{"compound": "Pd3S8", "space_group": "R-3", "system": "(10-11)-oriented surface", "method": "ML-r²SCAN", "r²SCAN adsorption energy of OOH [eV]": 4.10}
{"compound": "OPd7", "space_group": "Fm-3m", "system": "(111)-oriented surface", "method": "ML-RPBE", "RPBE-calculated carbon adsorption energy ΔE_C* [eV]": 1.83}